Compound & Space group & Method & Remark & Result \\
\hline
bilayer Mg2Al2S5 & - & ML-r2SCAN+rVV10 & this method failed a lab check & separation energy per unit area 0.246 J/m² \\
ordered Mg₀.₂₅Cd₀.₂₅Zn₀.₅Se & I4̄2m & ML-G0W0 with spin-orbit coupling & - & predicted E_g 2.76 eV \\
Sn₉Ga₆O₂₀ & P6̄m2 & ML-r2SCAN+U & without LO-TO splitting & highest Γ-point phonon frequency 756 cm⁻¹ \\
Ba3AgAu3 & Imm2 & ML-PBEsol+SOC & - & intrinsic resistivity at 300 K 41.8 μΩ-cm \\